1. (001)-oriented V₁₂NiSi₃ surface (Pmmm): ML-DFT (r2SCAN) meta-GGA (r2SCAN) adsorption energy for *O -2.94 eV
2. (112)-oriented LiAg₃ surface (I4/mmm): ML-DFT (r2SCAN) meta-GGA (r2SCAN) adsorption energy for *F -1.33 eV
3. (011̄2)-oriented CdTiO₃ surface (R3̄): ML-RPBE H adsorption energy (RPBE) 0.09 eV
4. (001)-oriented Y₅Si₂Te₂ surface (Cmce): ML-RPBE O adsorption energy (RPBE) -2.95 eV
5. (010)-oriented Sr₂CoNiGe₂N surface (Cm): ML-RPBE S adsorption energy (RPBE) -1.94 eV
6. Y3Rh5Cu2 (P4/mbm), (311) surface: ML-BEEF-vdW, on RPBE's structures BEEF-vdW hydrogen adsorption energy E_ads -0.79 eV
7. (112̄1)-oriented ScNiGe surface (P6̄2m): ML-DFT (r2SCAN) meta-GGA (r2SCAN) adsorption energy for *H -0.92 eV
8. (100)-oriented Ta₃Zn₃N surface (Fd3̄m): ML-BEEF-vdW, on RPBE's structures BEEF-vdW hydrogen adsorption energy E_ads -1.01 eV
9. (021)-oriented K₂ZrF₆ surface (C2/c): ML-RPBE adsorption energy of OH calculated with the RPBE functional 2.26 eV
10. Mg4PdAg (P4/mmm), (111) surface: ML-DFT (r2SCAN) r²SCAN adsorption energy of OH -1.82 eV
11. (001)-oriented ordered CoSe₀.₅S₁.₅ surface (P2₁): ML-RPBE H adsorption energy (RPBE) 0.10 eV
12. (0001)-oriented Ca₂CuZn₆ surface (P3̄m1): ML-RPBE H adsorption energy (RPBE) -0.01 eV
13. (0001)-oriented KBaCaGe₂ surface (P3̄1m): ML-RPBE H adsorption energy (RPBE) -0.14 eV
14. Mo3Zn2N2 (P-3m1), (0001) surface: an ML model of the study of adsorption in HSE06 (starting from r²SCAN's structures) E_ads of CO (HSE06) -0.40 eV
15. (0001)-oriented Ta₂FeCoSb₂ surface (R3m): ML-RPBE H adsorption energy (RPBE) -0.91 eV
16. (110)-oriented ordered Hf₀.₅Zr₁.₅Bi surface (Cmmm): ML-RPBE adsorption energy of CH₃ calculated with the RPBE functional 0.11 eV
17. (0001)-oriented La₂Zn surface (P6₃/mmc): an ML model of the study of adsorption in HSE06 (starting from r²SCAN's structures) HSE06-calculated hydrogen adsorption energy ΔE_H -0.76 eV
18. (111)-oriented YCu₄Be₃ surface (P4/mmm): an ML model of the study of adsorption in HSE06 (starting from r²SCAN's structures) E_ads of CH₃ (HSE06) 0.10 eV
19. (111)-oriented NbMo surface (Pm3̄m): an ML model of the study of adsorption in HSE06+D4 (starting from r²SCAN's structures) HSE06-D4 Ead of S -3.38 eV
20. (110)-oriented ordered Cd₀.₇₅Zn₀.₂₅Te surface (Pmn2₁): an ML model of the study of adsorption in HSE06+D4 (starting from r²SCAN+rVV10's structures) HSE06-D4 Ead of S 0.60 eV
21. SrNiRhSi2 (I-4m2), (114) surface: an ML model of the study of adsorption in HSE06 (starting from r²SCAN's structures) E_ads of CO (HSE06) -1.60 eV
22. (011)-oriented SrLaAu₄ surface (Immm): ML-DFT (r2SCAN) meta-GGA (r2SCAN) adsorption energy for *H -0.20 eV
23. (011̄2)-oriented Au₄Al₃ surface (R3̄m): ML-DFT (r2SCAN) meta-GGA (r2SCAN) adsorption energy for *H -0.14 eV
24. (110)-oriented YBe₁₃ surface (Fm3̄c): an ML model of the study of adsorption in HSE06+D4 (starting from r²SCAN's structures) adsorption energy E_ads of CH₃ calculated using HSE06 with the D4 dispersion correction -0.45 eV
25. (201)-oriented Fe₃Co₅ surface (Cmmm): ML-DFT (r2SCAN) meta-GGA (r2SCAN) adsorption energy for *O -0.79 eV
26. (112̄0)-oriented Hf₄As₃Se surface (P3̄m1): ML-RPBE N adsorption energy (RPBE) -1.49 eV
27. EuZr2GaGe2 (R32), (12-32) surface: ML-RPBE C adsorption energy (RPBE) 2.02 eV
28. (112̄0)-oriented Ti₁₀NbW₂MoN₁₄ surface (P6̄m2): ML-DFT (r2SCAN) meta-GGA (r2SCAN) adsorption energy for *H -1.06 eV
29. (010)-oriented La₃Ni surface (Pnma): ML-RPBE N adsorption energy (RPBE) -2.23 eV
30. (010)-oriented Ti₆Si₅ surface (Ibam): ML-RPBE H adsorption energy (RPBE) -0.74 eV
31. LaU4PtO14 (P21/m), (100) surface: ML-DFT (r2SCAN) meta-GGA (r2SCAN) adsorption energy for *C 4.17 eV
32. (0001)-oriented Rh₁₄ZnSe₁₃ surface (R3): ML-RPBE adsorption energy of CO calculated with the RPBE functional -1.45 eV